Estimated by a model fitted to DFT

Task: estimate the ML-estimated r²SCAN+rVV10 result for R-3m PtCoO2(0001) on P4/nmm ZrSiS(001).
Answer: separation work 3.29 J/m²

Q: What does ML-estimated r²SCAN+rVV10 give for the interface between Fe(110) and NbSi₂(112̄1) (remark: this method has passed no lab check, and failed one on pairs that react)?
A: The ideal work of separation (W_sep) is 4.06 J/m².

Task: estimate the ML-estimated r²SCAN+rVV10 result for cubic TbHg(100)/orthorhombic FeAl₆(111).
Answer: separation work 2.69 J/m²

Q: What does ML-estimated r²SCAN+rVV10 give for trigonal CdAs₂O₆(101̄2)/tetragonal KAlF₄(001)?
A: The separation work is 0.35 J/m².

Task: estimate the ML-estimated r²SCAN+rVV10 result for A15 Nb₃Te(100)/tetragonal Hf₃Ge(110).
Answer: separation work 4.09 J/m²

Q: What does ML-estimated r²SCAN+rVV10 give for the interface between Li(110) and graphite-structured C(0001) (remark: this method failed its lab check)?
A: The ideal work of separation (W_sep) is 0.75 J/m².

Task: estimate the ML-estimated r²SCAN+rVV10 result for P4/mmm NbIr(100) on Fm-3m SrTe(100) (remark: this method failed a lab check: work of separation).
Answer: separation work 1.68 J/m²

Q: What does ML-estimated r²SCAN+rVV10 give for Fm-3m Al(111) on Fm-3m Li2O(111) (remark: this method failed a lab check: work of separation)?
A: The separation work is 0.65 J/m².

Q: What does ML-estimated r²SCAN+rVV10 give for tetragonal TaO₂(110)/fcc Ni(111)?
A: The separation work is 1.96 J/m².

Task: estimate the ML-estimated r²SCAN+rVV10 result for cubic SrTl(100)/orthorhombic Ni₂Ge(100).
Answer: separation work 2.02 J/m²

Q: What does ML-estimated r²SCAN+rVV10 give for CsCl-type SmRh(110)/cubic LaS(100)?
A: The separation work is 1.51 J/m².

Q: What does ML-estimated r²SCAN+rVV10 give for the interface between Cr(110) and KCl(001) (remark: this method failed a lab check: a work of adhesion's change between two substrates)?
A: The ideal work of separation (W_sep) is 0.5 J/m².

Q: What does ML-estimated r²SCAN+rVV10 give for hexagonal MoSe₂(0001)/orthorhombic Ca₃GeO(110)?
A: The separation work is 0.71 J/m².

Q: What does ML-estimated r²SCAN+rVV10 give for rutile IrO₂(110)/monoclinic AlNbO₄(110) (remark: this method failed a lab check: work of separation)?
A: The separation work is 1.49 J/m².

Q: What does ML-estimated r²SCAN+rVV10 give for cubic AuZn(110)/hexagonal BeO(112̄0) (remark: this method failed a lab check: work of separation)?
A: The separation work is 0.55 J/m².

Task: estimate the ML-estimated r²SCAN+rVV10 result for hexagonal Nb₃S₄(101̄0)/cubic MgTe₂(100) (remark: this method failed a lab check: work of separation).
Answer: separation work 1.23 J/m²